Crystal, Space group, System, Method, Remark, Defect formation energy at the valence band maximum (q = -1) [eV]
Na2GeS3, P-1, "S on Ge's site, in the growth that favours it most", ML-r2SCAN+rVV10 with HSE06 band edges, further charges may be stable, 3.58
Sr₁₀Ti₂Sn₃O₂₀, "P2₁/c, monoclinic", "strontium-site neodymium (Nd_{Sr}), Δμ at the growth limit of lowest defect ΔHf", ML-r2SCAN with HSE06 band edges, further charges may be stable, 5.54
GeSiS₃, "P2₁/c, monoclinic", "silicon-site phosphorus (P_{Si}), Δμ at the growth limit of lowest defect ΔHf", ML-r2SCAN+rVV10 with HSE06 band edges, further charges may be stable, 2.99
Y₂W₃O₁₂, "Pbcn, orthorhombic", "yttrium-site zirconium (Zr_{Y}), Δμ at the growth limit of lowest defect ΔHf", ML-r2SCAN with HSE06 band edges, further charges may be stable, 7.67
Ga₂Se₃, "Cc, monoclinic", "selenium-site bromine (Br_{Se}), Δμ at the growth limit of lowest defect ΔHf", ML-r2SCAN with HSE06 band edges, further charges may be stable, 3.06
Sr₂GaGeN, "P2₁/m, monoclinic", "gallium-site magnesium (Mg_{Ga}), Δμ at the growth limit of lowest defect ΔHf", ML-r2SCAN+rVV10 with HSE06 band edges, further charges may be stable, 1.22
Ba₂ZnF₆, "I4/mmm, tetragonal", "interstitial hydrogen (Hᵢ), Δμ at the growth limit of lowest defect ΔHf", ML-r2SCAN with HSE06 band edges, further charges may be stable, 6.95
CdSe, F-43m, "F on Se's site, in the growth that favours it most", ML-r2SCAN+rVV10 with HSE06 band edges, further charges may be stable, 3.08
Ca₂GeSb₄S₁₀, "P4₂/mbc, tetragonal", "germanium on the antimony site (Ge_{Sb}), Δμ at the growth limit of lowest defect ΔHf", ML-r2SCAN+rVV10 with HSE06 band edges, further charges may be stable, 1.22
ordered In₀.₂₅Al₀.₇₅As, "P-43m, cubic", "indium-site cerium (Ce_{In}), Δμ at the growth limit of lowest defect ΔHf", ML-r2SCAN with HSE06 band edges, further charges may be stable, 4.84
Cd₃BeTe₄, "I-42m, tetragonal", "interstitial hydrogen (Hᵢ), Δμ at the growth limit of lowest defect ΔHf", ML-r2SCAN+rVV10 with HSE06 band edges, further charges may be stable, 2.93
ordered Ag₂Se₀.₅S₀.₅, "I4₁md, tetragonal", "interstitial hydrogen (Hᵢ), Δμ at the growth limit of lowest defect ΔHf", ML-r2SCAN with HSE06 band edges, further charges may be stable, 2.92
BaAgSF, "Cmme, orthorhombic", "interstitial hydrogen (Hᵢ), Δμ at the growth limit of lowest defect ΔHf", ML-r2SCAN with HSE06 band edges, further charges may be stable, 3.92
La₆AgIn₃Se₁₄, "P3, trigonal", "indium vacancy defect (v_{In}), Δμ at the growth limit of lowest defect ΔHf", ML-r2SCAN+rVV10 with HSE06 band edges, further charges may be stable, 2.51
weberite-type Gd₃NbO₇, "C222₁, orthorhombic", "gadolinium-site silicon (Si_{Gd}), Δμ at the growth limit of lowest defect ΔHf", ML-r2SCAN with HSE06 band edges, further charges may be stable, 6.13
SrCd₂Sn₂Te₄Se₂, "P-1, triclinic", "cadmium-site lithium (Li_{Cd}), Δμ at the growth limit of lowest defect ΔHf", ML-r2SCAN+rVV10 with HSE06 band edges, further charges may be stable, 0.68